According to ML-DFT-r2SCAN, a neutral Ir vacancy in Ir$_{13}$Si$_{3}$ in Pm$\bar{3}$m, no. 221 (Ir-rich chemical potentials) has a formation energy E$_{f}$ of 0.78 eV.
According to ML-DFT-r2SCAN, a neutral S vacancy in YBS2Se in Cmc21 (S-rich) has a formation energy E$_{f}$ of 3.64 eV.
At the ML-r²SCAN+rVV10 level, a neutral Te vacancy in AgLiLu$_{2}$Te$_{4}$ in P2$_{1}$, no. 4 (Te-rich chemical potentials) shows a formation energy E$_{f}$ of 2.79 eV.
At the ML-r²SCAN+rVV10 level, a neutral Y vacancy in Y2SnTe in R-3m (Y-rich) shows a formation energy E$_{f}$ of 4.15 eV.